Values estimated by a neural network for possibly hypothetical materials (not first-principles results)

Calculations on InAu$_3$Y$_4$ in R$\bar{3}$m with ML-DFT-r2SCAN yield a root mean square (RMS) electron velocity on the Fermi surface of 4.88 ×10⁵ m/s.
With ML-DFT-r2SCAN, we obtain for CoNb3Se6 in P6322 a root mean square (RMS) electron velocity on the Fermi surface of 2.19 ×10⁵ m/s.
With ML-DFT-r2SCAN, we obtain for Pt$_4$MoTi$_5$ in P$\bar{6}$ a root mean square (RMS) electron velocity on the Fermi surface of 2.79 ×10⁵ m/s.
Calculations on NiMg$_2$Ca$_3$ in Cmmm with ML-DFT-r2SCAN yield a root mean square (RMS) electron velocity on the Fermi surface of 5.32 ×10⁵ m/s.